InLi<sub>2</sub>PaRb<sub>2</sub>S<sub>7</sub>Tl<sub>3</sub> (P-1) was studied in ML-r2SCAN+rVV10, where its formation energy equals -1.19 eV/atom.

Ca<sub>5</sub>F<sub>7</sub>HLa<sub>2</sub>O<sub>9</sub> (Cc) was studied in ML-r2SCAN meta-GGA, where its formation energy equals -3.20 eV/atom.

KZnBr₃ (R3̄) was studied in ML-r2SCAN+rVV10, where its formation energy equals -1.37 eV/atom.

BaGeSr (Pcca) was studied in ML-r2SCAN meta-GGA, where its formation energy equals -0.64 eV/atom.

Within ML-r2SCAN+rVV10, Ba<sub>2</sub>Pt<sub>9</sub>Sr<sub>4</sub> (P-3m1) is found to have a formation energy of -0.83 eV/atom.

Within ML-r2SCAN meta-GGA, LiNb<sub>2</sub>C<sub>3</sub>H (P3m1) is found to have a formation energy of -0.34 eV/atom.

Br<sub>2</sub>Se<sub>2</sub>Th (C2/m) was studied in ML-r2SCAN+rVV10, where its formation energy equals -1.58 eV/atom.

MoO<sub>12</sub>Te<sub>3</sub> (Pa-3) was studied in ML-r2SCAN meta-GGA, where its formation energy equals -1.15 eV/atom.